Compound  Space group  Theory  Remark  Result
Ba7MnFe6H34  C2/m  ML-r2SCAN+U  without LO-TO splitting  highest zone-center phonon frequency 1866 cm-1
BaZr0.25Ti0.75O3/YSc0.5Lu0.5O3 on KNbO3(001)  -  an ML model of a dielectric-dependent hybrid + SOC  this method failed a lab check  electron barrier from the first layer into the second 3.52 eV